Neither calculated nor measured, every value below is a machine-learned model's estimate of what the named method would find. Some random noise has been added.

Within the ML-r2SCAN+rVV10 approximation, the interfacial work of separation (both surfaces relaxed, impurity retained by the one that binds it more strongly) for the Ag(001)/Mo<sub>2</sub>N(001) (anti-anatase structure) boundary decorated with 12.5 atoms/nm² of Cl (remark: this method has passed no lab check, and failed one on pairs that react) takes the value about 2.2 J m⁻².
Note on Ga on Ge's site next to Li on Ge's site in diamond-cubic Ge (Fd-3m): Eb (positive = bound) for neutral defects with ML-HSE06 is 0.5 eV.
If ML-HSE06 is used for the Cᵢ-Pt_La associate in rhombohedral perovskite LaAlO₃, the resulting pairing energy (neutral defects, energy released on pairing) is 3.74 eV.
In this work, the binding energy (positive if they attract) (between neutral defects) for a substitutional titanium impurity at the silicon site adjacent to a substitutional bismuth impurity at the carbon site in zinc-blende SiC at the ML-HSE06 level is 1.2 eV.
The ML-HSE06 value of the binding energy (positive if bound) for neutral pair from neutral constituents for the nitrogen interstitial paired with the nitrogen interstitial in diamond-cubic germanium (No. 227) is about 1.5 eV.
Result for the Sc(0001)/MgAl<sub>2</sub>O<sub>4</sub>(001) (spinel structure) interface after the addition of a sheet density of 1.3e15 H atoms per cm² (remark: not checked against measurements), ML-r²SCAN level, relaxed separation work: about 0.7 J m⁻².
This section concerns substitutional S at the plane of contact between Re and Si(111) (remark: an idealized interface), whose best-site segregation energy (interface minus semiconductor interior) in ML-r²SCAN is -1.55 eV.
Estimated relaxed work of separation (impurity left on the energetically preferred surface) for the Ag(111)-on-LaScO<sub>3</sub>(001) (orthorhombic perovskite structure) interface carrying an amount of Mn equivalent to 0.40 ML (remark: not checked against measurements) (ML-r²SCAN): 1.3 J m⁻².
